| Compound | Space group | Method | ΔE_f [eV/atom] |
|---|---|---|---|
| Rb4B9Se9 | P-1, triclinic | ML-HSE06 hybrid DFT | -0.66 |
| Ca2ZrTi2Zn4Ga6Au2 | Pm, monoclinic | ML-r2SCAN meta-GGA | -0.47 |